Compound; Space group; System; Method; Remark; Result
ZnVO3F; #31; Vac_{F} center; ML-DD-RSH-CAM; further charges may be stable; (0/1+) level relative to the valence band maximum 3.02 eV
lithium metatitanate; #15; (31-1) facet; ML-DFT-r2SCAN; -; ionization potential 6.23 eV
Ba3CdSiO6; #221; -; ML-HSE06 with spin-orbit coupling where it matters, over all directions; -; effective mass of electrons 0.38 m0
LaLi2In2; #12; (100) facet; ML-DFT-PBEsol; -; E_surf 0.81 J/m2